ML-r2SCAN gives K3Sb2(NO3)2F7 (C2/m) a density of states effective mass for electrons of 10.0 m_e.